Values estimated by a neural network for known or invented materials

V2Sc3Cs3Se8 (P-1) by ML-r2SCAN+rVV10 => rigidity modulus 22 GPa
Au2BaF8 (I-4) by ML-r2SCAN meta-GGA => compression modulus 25 GPa
CuMgBa2Po4 (P2/m) by ML-r2SCAN meta-GGA => Drude plasma energy ħΩ_p 2.1 eV
BaSnAgGeSe4 (I-4), (110) face by ML-r2SCAN+rVV10 => surface energy per unit area 0.4 J/m2
amorphous Sr45Si35Al20 oxide by ML-r2SCAN meta-GGA (remark: a learned potential made the glass) => predicted band gap (tail states included) 4.2 eV
Al2Ga4In2SbAs7 (Pm), H_i by an ML model of the study of a defect (r2SCAN+rVV10, against HSE06's band edges) (remark: further charges may be stable) => defect formation energy for a midgap Fermi level, minimized over the allowed atomic chemical potentials 1.9 eV
Ge(100) contacted by ScPd3 by ML-r2SCAN with HSE06 band edges (remark: this method failed a lab check) => n-type barrier height 0.5 eV
Ba3S2O (Immm) by ML-r2SCAN+rVV10 => compression modulus 50 GPa
CuPd(110) on LaAlO3(10−10) (rhombohedral perovskite structure) by ML-r2SCAN+rVV10 with HSE06 band edges => n-type barrier height 2.3 eV
amorphous Si0.79Al0.15Zn0.06O1.87 by ML-r2SCAN+rVV10 (remark: a learned potential made the glass) => volumetric mass density 2.4 g cm⁻³
Ba8RhIr5 (I-4) by ML-r2SCAN meta-GGA => compression modulus 38 GPa
C13H13N5O6 (P-1), (001) face, from the bulk band edges by ML-HSE06 hybrid DFT => ionisation energy 6.4 eV